Estimates, from a fitted model

For each compound: ML-estimated lattice thermal conductivity κ_L [W/(m K)]; ML-estimated coefficient of thermal conductivity [W/(cm K)]; ML-estimated modulus of rigidity [gigapascals]; ML-estimated fusion temperature [K]
Ba$_{0.98}$Mn$_{0.1}$Fe$_{3.9}$Sb$_{12.08}$, 1.83, 0.0189, 53, 1200
Bi$_7$Cs$_6$Te$_3$Cl$_{21}$, 0.492, 0.00337, 8.5, 730
SnSb$_2$Pb [Fm$\bar{3}$m, No. 225], 2.67, 0.202, 22.2, 680
Sn$_2$In$_2$S$_5$, 1.09, 0.0094, 20.3, 1100
K$_2$EuSe$_2$, 1.50, 0.0205, 13.2, 1400
Mn$_3$Ir$_{0.93}$Co$_{0.07}$Si [P2$_1$3, No. 198], 5.8, 0.065, 89, 1600
KSi$_3$As$_3$, 4.06, 0.0390, 16.4, 1000
Sr5Ga2Sb6, 0.96, 0.0109, 22.8, 1300